{"compound": "Ni (100) grown on TiAlN2 (001) [rock salt (100)]", "method": "ML-r²SCAN+rVV10", "remark": "this method failed a lab check", "work of separation [J/m²]": 3.50}
{"compound": "C", "space_group": "P6_3/mmc", "system": "dilute F(C) defect", "method": "ML-r²SCAN+rVV10", "heat of solution from its element [eV]": 4.60}
{"compound": "Ni8Rh2Ge", "space_group": "C2/m", "method": "ML-DFT-r2SCAN", "energy of formation [eV/atom]": -0.05}
{"compound": "a-SiO2/a-HfO2 (oxide layer: 75% P + 25% Al)", "method": "ML-DFT-r2SCAN", "remark": "a learned potential made the glass; this method failed a lab check; the HfO2 is largely crystalline", "threshold shift [V]": -0.281}
{"compound": "ordered CdTe0.5S0.5", "space_group": "R3m", "method": "ML-optB86b-vdW", "predicted band gap [eV]": 0.00}
{"compound": "amorphous SiO2/HfO2 with an oxide layer of 75% Lu and 25% Mg", "method": "ML-DFT-r2SCAN", "remark": "a learned potential made the glass; this method failed a lab check; the HfO2 is largely crystalline", "threshold shift [V]": -0.264}
{"compound": "Cd4SbPBr2", "space_group": "Pc", "method": "ML-r²SCAN+rVV10", "hole mass [m_e]": 0.80}
{"compound": "OSe2TeZn4(001) surface", "space_group": "P-4m2", "system": "from the bulk band edges", "method": "ML-DFT-HSE06", "ionization energy [eV]": 5.64}
{"compound": "AuB2Co(001) surface", "space_group": "P2_1/m", "method": "ML-RPBE", "adsorption energy of N by RPBE [eV]": 1.78}
{"compound": "Ac2CMgN4", "space_group": "P3_121", "method": "ML-r²SCAN+rVV10", "energy of formation [eV/atom]": -1.17}
{"compound": "KI (100)/GeSe (100) heterojunction", "method": "ML-r²SCAN+rVV10 with HSE06 band edges", "valence offset (film less substrate) [eV]": -1.27}
{"compound": "CuMg4Pt3Rh4Sn", "space_group": "Pbcm", "method": "ML-DFT-r2SCAN", "predicted band gap [eV]": 0.00}
{"compound": "BrH8NO3S10", "space_group": "P2_1", "method": "ML-DFT-HSE06", "predicted band gap [eV]": 3.62}
{"compound": "CoH6Na4", "space_group": "Pmm2", "method": "ML-DFT-r2SCAN", "energy of formation [eV/atom]": -0.20}
{"compound": "Br22Cs8Sn3Sr", "space_group": "P-42m", "method": "ML-DFT-HSE06", "predicted band gap [eV]": 2.74}
{"compound": "Bi4Cu3Sc3", "space_group": "I-43d", "method": "ML-DFT-r2SCAN", "mean electron mass [m_e]": 0.37}
{"compound": "Ag2GeTe3", "space_group": "Cmc21", "system": "Te vacancy, in the growth that favours it most", "method": "ML-r²SCAN with HSE06 band edges", "remark": "further charges may be stable", "formation energy with Fermi level in mid gap [eV]": 1.09}
{"compound": "amorphous Zr–Si–Te–Se (8 at.% Zr, 22 at.% Si, 19 at.% Te and 51 at.% Se)", "method": "ML-r²SCAN with HSE06's shift", "remark": "a learned potential made the glass; this method failed a lab check", "predicted Tauc gap [eV]": 1.50}
{"compound": "Co3O10Zn", "space_group": "P1", "method": "ML-r²SCAN+U+rVV10", "shear modulus [GPa]": 35.4}
{"compound": "monolayer arsenene contacted by Pb (100)", "method": "ML-r²SCAN+rVV10", "unrelaxed work of separation [J/m²]": 0.35}
{"compound": "amorphous Al44Zr32La24 oxide", "method": "ML-r²SCAN with HSE06's shift", "remark": "a learned potential made the glass; this method failed a lab check", "predicted Tauc gap [eV]": 5.51}
{"compound": "O12Sb3Sc2", "space_group": "P2/c", "method": "ML-DFT-r2SCAN", "predicted band gap [eV]": 0.28}
{"compound": "Ba3Ag3Au2", "space_group": "Cmcm", "method": "ML-DFT-r2SCAN", "bulk modulus [GPa]": 35.0}
{"compound": "Ba2MgBi2", "space_group": "Cmc21", "method": "ML-HSE06 with spin-orbit coupling", "predicted band gap [eV]": 0.63}
{"compound": "La2Ga21Co16", "space_group": "P3m1", "system": "neutral Ga vacancy, Ga-rich", "method": "ML-DFT-r2SCAN", "defect formation energy [eV]": 1.10}
{"compound": "As2CsPa", "space_group": "R-3m", "system": "pair of As_Cs and Cs_As antisite defects, charge: 0", "method": "ML-r²SCAN+rVV10", "energy to exchange two nearby atoms [eV]": 4.41}
{"compound": "monolayer GeSe contacted by Ta (110)", "method": "ML-r²SCAN+rVV10 with HSE06 band edges", "remark": "this method failed a lab check", "electron barrier [eV]": 1.06}
{"compound": "Ba2Ca2P3(001) surface", "space_group": "C2/m", "system": "from the bulk band edges", "method": "ML-r²SCAN+rVV10", "ionization energy [eV]": 2.28}
{"compound": "TlLa8Ga3N12", "space_group": "P-1", "method": "ML-r²SCAN+rVV10", "shear modulus [GPa]": 60}
{"compound": "Ba2CdSe3", "space_group": "Cc", "system": "(010) surface, from the bulk band edges", "method": "ML-r²SCAN+rVV10", "ionization energy [eV]": 4.64}
{"compound": "amorphous La0.69Hf0.17Si0.14Ox", "method": "ML-DFT-r2SCAN", "remark": "a learned potential made the glass", "static dielectric constant": 21.9}
{"compound": "amorphous Ge–As–Te (6 at.% Ge, 35 at.% As and 59 at.% Te)", "method": "ML-DFT-HSE06", "remark": "a learned potential made the glass", "predicted gap without tail states [eV]": 1.35}